Machine-learning estimates, not calculations

* Ba2ZrO4(001) [I4/mmm]/BaF2(110) [Fm-3m]: estimated r2SCAN+rVV10 ideal work of separation (W_sep) 0.92 J/m2
* CuAlO2(01-12) [R-3m]/PbZrO3(011) [Pbam]: estimated r2SCAN+rVV10 ideal work of separation (W_sep) 0.86 J/m2
* Nb2AlC(0001) [P6_3/mmc]/BaCu2S2(101) [Pnma]: estimated r2SCAN+rVV10 (remark: this method failed a lab check: work of separation) ideal work of separation (W_sep) 3.06 J/m2
* I41/amd Sn(110) on I-42d AgInSe2(110): estimated r2SCAN+rVV10 (remark: this method failed a lab check: work of separation) ideal work of separation (W_sep) 0.62 J/m2
* HfRu(100) [Pm-3m]/Mo3Te4(10-11) [R-3]: estimated r2SCAN+rVV10 ideal work of separation (W_sep) 2.61 J/m2
* Cr3C2(001) [Pnma]/RuSb2(010) [Pnnm]: estimated r2SCAN+rVV10 (remark: this method failed a lab check: work of separation) ideal work of separation (W_sep) 2.45 J/m2
* Sr3Sn2O7(100) [Cmcm]/RuSe2(100) [Pa-3]: estimated r2SCAN+rVV10 ideal work of separation (W_sep) 0.77 J/m2
* Pt2Si(112) [I4/mmm]/MoO2(10-1) [P2_1/c]: estimated r2SCAN+rVV10 ideal work of separation (W_sep) 1.12 J/m2
* MoP(10-11) [P-6m2]/ZnO(10-10) [P6_3mc]: estimated r2SCAN+rVV10 (remark: this method failed a lab check: work of separation) ideal work of separation (W_sep) 1.79 J/m2
* La2O3(01-11) [P-3m1]/ThCu2P2(0001) [P-3m1]: estimated r2SCAN+rVV10 ideal work of separation (W_sep) 1.04 J/m2
* YGe3(001) [Cmcm]/Cr(111) [Im-3m]: estimated r2SCAN+rVV10 ideal work of separation (W_sep) 3.21 J/m2
* Rb2O(100) [Fm-3m]/NaErS2(0001) [R-3m]: estimated r2SCAN+rVV10 ideal work of separation (W_sep) 0.89 J/m2
* Zn(10-10) [P6_3/mmc]/SmSI(0001) [R-3m]: estimated r2SCAN+rVV10 (remark: this method failed a lab check: work of separation) ideal work of separation (W_sep) 0.35 J/m2
* Ho(0001) [P6_3/mmc]/HfRu(100) [Pm-3m]: estimated r2SCAN+rVV10 ideal work of separation (W_sep) 4.21 J/m2
* ZrN(100) [Fm-3m]/Y2C(0001) [R-3m]: estimated r2SCAN+rVV10 ideal work of separation (W_sep) 1.72 J/m2
* YAg(111) [Pm-3m]/C(100) [Fd-3m]: estimated r2SCAN+rVV10 (remark: this method failed a lab check: work of separation) ideal work of separation (W_sep) 3.16 J/m2